Estimated by a model fitted to DFT

Compound	Symmetry	Case	Method	Remark	Result
o-HfO2	Pca21	Re on Hf's site next to interstitial C	estimated HSE06	shallow levels aren't counted	transition level above valence band (+6/+5) 1.63 eV
4H-SiC	P63mc	Te on Si's site next to vanadium (V, which isn't a vacancy) on Si's site	surrogate HSE06	shallow levels aren't counted	ε(+1/0) − Ev 2.55 eV
corundum (Al2O3)	-	one Al atom in an interstitial position in the first coordination shell of one Y atom in place of a host Al atom	ML-predicted HSE06	-	E_B (neutral) 1.03 eV
wurtzite AlN	-	As at a site normally held by N next to Sn substituting for Al	ML-estimated HSE06	shallow levels aren't counted	energy of the +2/+1 transition above the valence band top 0.59 eV
monoclinic ZrO2	-	Ni interstitial carrying total charge +1	ML-r2SCAN	-	migration enthalpy 2.55 eV
GaAs	-	interstitially diffusing Ta [+2], zinc-blende	ML-predicted HSE06	-	migration barrier 1.91 eV
wurtzite GaN	P63mc	Ba on Ga's site next to Ca on Ga's site	surrogate HSE06	shallow levels aren't counted	thermodynamic charge transition level (+1/0) from the valence band 0.41 eV
HfZrO4	Pc	Cd on Hf's site next to Y on Hf's site, an ordered alloy	ML-HSE06	shallow levels aren't counted	+1/0 ionization level above the VBM 0.53 eV
ZB InP	-	I on P's site next to N on P's site	surrogate HSE06	-	fixed-charge binding energy (q = +2) 0.11 eV
InGaZnO4	P2/m	Ti on the In sublattice as a nearest neighbour of Li at a site normally held by In, an ordered alloy	ML-HSE06	-	binding energy in the neutral charge state 2.85 eV
diamond-cubic Ge	-	interstitial lithium atom complexed with an interstitial vanadium atom	ML-predicted HSE06	-	pair binding energy for Li_{i} (q = +1) + vanadium_{i} (q = +1) → (Li_{i}-vanadium_{i}) (q = +2) (positive if bound) 0.06 eV
silicon	-	-2 state of Ga_Si + V_Si complex	surrogate HSE06	-	migration barrier 1.24 eV
rhombohedral LaAlO3	-	B_La substitutional defect and Si at a site normally held by La side by side	estimated HSE06	-	neutral complex dissociation energy 1 eV
C	-	Al(i) carrying total charge 0, diamond-cubic	ML-predicted HSE06	-	long-range migration barrier 2.06 eV
beta-Ga2O3	C2/m	Na interstitial beside interstitial H	ML-predicted HSE06	shallow levels aren't counted	+2/0 transition level relative to the CBM (downward) 0.11 eV
bixbyite In2O3	-	Te_O-V_In pair	ML-estimated HSE06	shallow levels aren't counted	+3/+1 ionization level above the VBM 1.5 eV